# Approximate values from a learned model for real and hypothetical materials (not simulated directly)

| formula | symmetry | method | current spin polarisation P [%] |
|---|---|---|---|
| Sc5Ni4Ir | P4/mmm | ML-r2SCAN meta-GGA | 12 |
| LaCo3Ni2 | P6/mmm | ML-r2SCAN meta-GGA | 33 |